A fitted model's guesses (not simulated directly)

Hf in P6/mmm, dilute P solute / ML-r2SCAN / solution energy E_sol (elemental solute reference): -0.86 eV
ZrOs2 on GaN(10-10) / ML-r²SCAN with HSE06 band edges (remark: this method failed a lab check) / electron injection barrier: 0.92 eV
Mg16ZrSn8Ge7P32 in I-4, tetragonal / ML-r²SCANh / formation energy: -0.44 eV/atom
SrNiCoS3 in P21/m / ML-r2SCAN / bulk elastic modulus: 54 GPa
a-Si26Ti7.3O66.7 / an ML model of a learned potential / density: 2.39 g/cm3
Mn3Cd2GeS6 in P63/mmc, hexagonal / ML-r²SCAN+rVV10 / bulk elastic modulus: 75 GPa
LaAl3Ge in I4mm, tetragonal / ML-r2SCAN / electrical resistivity at 300 K: 28.6 micro-ohm cm
a-AlSbTeSe (atomic ratio Al:Sb:Te:Se = 17:10:45:28) / ML-r²SCAN+rVV10 (remark: a learned potential made the glass) / E: 22.1 GPa
amorphous Ti81Te14Sc5 oxide / ML-r²SCAN+rVV10 (remark: a learned potential made the glass) / E: 104 GPa
Sr2CuFeO3Se in P4/nmm / ML-HSE06 / estimated electronic band gap: 2.26 eV
TiN(100)/1L-InSe / ML-r²SCAN+rVV10 with HSE06 band edges (remark: this method failed a lab check) / electron injection barrier: -0.11 eV
HfNiZn in Pnma, (001) surface / ML-r2SCAN / surface energy γ: 1.95 J/m^2
Ba2NbO(TaO4)2F in P-1 / ML-HSE06 / high-frequency dielectric constant ε∞: 3.89
CaAl2O4 in P21/m, monoclinic, aluminum-on-calcium antisite defect / ML-DD-RSH-CAM (remark: further charges may be stable) / trap level Et − Ev (0/1-): 6.65 eV
a-Hf27.6Al4.7Mg3.6O61N3.2 / ML-r²SCAN with HSE06's shift (remark: a learned potential made the glass; this method failed a lab check) / estimated Tauc-plot optical bandgap: 4.80 eV
In0.4375Ga0.5625As/AlAs0.625Sb0.375 heterojunction, coherently strained to (110)-oriented InP / ML-HSE06 + spin-orbit coupling (remark: this method failed a lab check) / band offset CBM(AlAs0.625Sb0.375) − CBM(In0.4375Ga0.5625As): 0.86 eV
CdZn2SiAs2S2 in P-4m2, tetragonal / ML-r²SCAN+rVV10 / isotopically pure average lattice thermal conductivity at 300 K (r2SCAN, BTE): 10.1 W/mK
a-Pb39.6Nb5.9O54.4 / ML-r²SCAN+rVV10 (remark: a learned potential made the glass) / E: 31.2 GPa
InP–a-Sc2Zr2O7 interface / ML-r²SCAN with hybrid band edges (remark: a learned potential made the glass; this method failed a lab check) / conduction band offset (Sc2Zr2O7 relative to InP): 2.33 eV
orthorhombic SrSn(010)/rhombohedral KDyS2(10-14) junction / ML-r²SCAN+rVV10 (remark: this method failed a lab check) / work per unit area to separate the interface into two free surfaces: 0.54 J/m^2
CaHfSe2S2 (130) in Cmc21, orthorhombic / ML-r²SCAN+rVV10 / surface energy γ: 0.50 J/m^2
H2BeF4 in Pnma, orthorhombic / ML-r2SCAN / high-frequency dielectric constant ε∞: 1.86
GaN–a-As0.8Hf0.2O2.4 interface / ML-r²SCAN with hybrid band edges (remark: a learned potential made the glass; this method failed a lab check) / conduction band offset (As0.8Hf0.2O2.4 relative to GaN): 1.69 eV
amorphous In54Mg33Ga13 oxide / ML-r2SCAN (remark: a learned potential made the glass) / εs: 13.7